Surrogate-model predictions

[estimated HSE06] wurtzite GaN [P63mc], nearest-neighbor pair of I in place of one N atom and substitutional Hf on the Ga sublattice: pair binding energy for a Fermi level at the conduction band's bottom = 0.21 eV
[ML-predicted HSE06] baddeleyite-type HfO2, single Nb atom replacing Hf next to the Cr_i defect: energy lowering upon pairing, Nb_Hf(-1) + Cr_i(-2) → Nb_Hf–Cr_i(-3) = 0.14 eV
[estimated r2SCAN] GaP, interstitially diffusing Ge carrying total charge +4, zinc-blende: rate-limiting migration barrier = 1.76 eV
[ML-HSE06] rutile GeO2, Ti on Ge's site next to interstitial Be: charge-conserving binding energy for Ti_Ge(0) + Be_i(+2) → Ti_Ge–Be_i(+2) = 0.14 eV